# Properties predicted by machine learning for known or invented materials

MnSiP₃H₃N₃O₄ in Pmma, no. 51
functional: ML-r²SCAN+rVV10
stiffness matrix element C44: 14.2 GPa

ScRe2Si2 in Pbcm
functional: ML-DFT-r2SCAN
d ln μ/d ln V of the magnetic moment μ: 3.13